Estimated by a model fitted to DFT

Q: What does estimated r2SCAN+rVV10 give for cubic CsCl(110) on spinel ZnCr2O4(100)?
A: The work of separation per unit area is 0.7 J m⁻².

Q: What does estimated r2SCAN+rVV10 give for Pt3Sn(111) bonded to Zr-terminated Zr2SnC(0001) (remark: this method has passed no lab check, and failed one on pairs that react)?
A: The interface separation energy is 4.6 J m⁻².

Task: estimate the estimated r2SCAN+rVV10 result for B2 PrHg(111) on body-centered cubic Na(110).
Answer: work of separation per unit area 0.9 J m⁻²

Task: estimate the estimated r2SCAN+rVV10 result for orthorhombic CoGe2(111) on bct In(101).
Answer: work of separation per unit area 1.5 J m⁻²

Task: estimate the estimated r2SCAN+rVV10 result for NaCl-type InTe(111) on high-temperature hexagonal BaAl2O4(0001) (remark: this method failed a lab check: work of separation).
Answer: work of separation per unit area 0.7 J m⁻²

Q: What does estimated r2SCAN+rVV10 give for hexagonal Nd(0001) on body-centered cubic Mo(110)?
A: The work of separation per unit area is 3.3 J m⁻².

Q: What does estimated r2SCAN+rVV10 give for hexagonal Hf5Al3N(10-10) on C49 ZrSi2(021)?
A: The work of separation per unit area is 3.1 J m⁻².

Q: What does estimated r2SCAN+rVV10 give for P-6m2 ZrTe(11-20) on P4/mmm TaRu(101)?
A: The work of separation per unit area is 2.4 J m⁻².

Q: What does estimated r2SCAN+rVV10 give for t-ZrO2(100) on orthorhombic CaCl2(110)?
A: The work of separation per unit area is 0.7 J m⁻².

Q: What does estimated r2SCAN+rVV10 give for rutile-type RuO2(101) on trigonal CaMg2As2(10-11) (remark: this method failed a lab check: work of separation)?
A: The work of separation per unit area is 1.2 J m⁻².

Q: What does estimated r2SCAN+rVV10 give for hexagonal MoP(10-10) on enargite-type Cu3PSe4(110) (remark: this method failed a lab check: work of separation)?
A: The work of separation per unit area is 0.9 J m⁻².

Q: What does estimated r2SCAN+rVV10 give for La(111) bonded to CaCO3(10−14) (remark: this method failed a lab check: a work of adhesion's change between two substrates)?
A: The interface separation energy is 0.8 J m⁻².

Q: What does estimated r2SCAN+rVV10 give for hexagonal Nb2GaC(0001) on yellow TlI(010) (remark: this method failed a lab check: work of separation)?
A: The work of separation per unit area is 1.2 J m⁻².

Task: estimate the estimated r2SCAN+rVV10 result for P21/m PbTi3O7(001) on F-43m ZnS(110).
Answer: work of separation per unit area 0.5 J m⁻²

Q: What does estimated r2SCAN+rVV10 give for I4/mmm TiH2(101) on Fm-3m YSe(100)?
A: The work of separation per unit area is 0.9 J m⁻².

Task: estimate the estimated r2SCAN+rVV10 result for orthorhombic Ag3Sn(100) on tetragonal AlInAs2(100) [zincblende (110)] (remark: this method failed a lab check: work of separation).
Answer: work of separation per unit area 1 J m⁻²

Q: What does estimated r2SCAN+rVV10 give for cubic MgPd(111) on B3 AlSb(111)A (remark: this method failed a lab check: work of separation)?
A: The work of separation per unit area is 2.5 J m⁻².

Q: What does estimated r2SCAN+rVV10 give for hexagonal Zr5Al3C(10-10) on bct In(101)?
A: The work of separation per unit area is 2.2 J m⁻².

Q: What does estimated r2SCAN+rVV10 give for tetragonal Hf2Ge(101) on orthorhombic LaBO3(101) (remark: this method failed a lab check: work of separation)?
A: The work of separation per unit area is 1.3 J m⁻².

Q: What does estimated r2SCAN+rVV10 give for tetragonal MnGa(001) on cubic Rb2SnCl6(100) (remark: this method failed a lab check: work of separation)?
A: The work of separation per unit area is 0.6 J m⁻².

Task: estimate the estimated r2SCAN+rVV10 result for P63/mmc Ru2B3(10-10) on Cmcm LaRh(010).
Answer: work of separation per unit area 3 J m⁻²

Q: What does estimated r2SCAN+rVV10 give for face-centered cubic Pt(100) on hexagonal Ta3AlC2(0001)?
A: The work of separation per unit area is 6.8 J m⁻².

Task: estimate the estimated r2SCAN+rVV10 result for cubic MgAg(100) on rhombohedral BaSiF6(11-20) (remark: this method failed a lab check: work of separation).
Answer: work of separation per unit area 0.6 J m⁻²

Q: What does estimated r2SCAN+rVV10 give for orthorhombic BaPd(010) on 3C-Ag(110)?
A: The work of separation per unit area is 1.2 J m⁻².

Task: estimate the estimated r2SCAN+rVV10 result for Fm-3m HfN(100) on F-43m GaSb(100) (remark: this method failed a lab check: work of separation).
Answer: work of separation per unit area 1.7 J m⁻²

Task: estimate the estimated r2SCAN+rVV10 result for face-centered cubic Al(111) on SiO2(100) [P4_12_12] (remark: this method failed a lab check: work of separation).
Answer: work of separation per unit area 2 J m⁻²

Q: What does estimated r2SCAN+rVV10 give for hexagonal Nb2GaC(0001) on face-centered cubic Rh(100)?
A: The work of separation per unit area is 6.3 J m⁻².

Q: What does estimated r2SCAN+rVV10 give for rhombohedral NiS(02-21) on cubic PbF2(110) (remark: this method failed a lab check: work of separation)?
A: The work of separation per unit area is 0.4 J m⁻².

Task: estimate the estimated r2SCAN+rVV10 result for cubic LaB6(111) on B2 HoHg(111).
Answer: work of separation per unit area 2 J m⁻²

Task: estimate the estimated r2SCAN+rVV10 result for Al(111) bonded to OsO2(101) (remark: this method has passed no lab check, and failed one on pairs that react).
Answer: interface separation energy 3.3 J m⁻²

Task: estimate the estimated r2SCAN+rVV10 result for orthorhombic MoP2(111) on hexagonal SrAgP(10-12) (remark: this method failed a lab check: work of separation).
Answer: work of separation per unit area 1.5 J m⁻²

Q: What does estimated r2SCAN+rVV10 give for Pd(001) bonded to B-terminated ReB2(0001) (remark: this method has passed no lab check, and failed one on pairs that react)?
A: The interface separation energy is 3.4 J m⁻².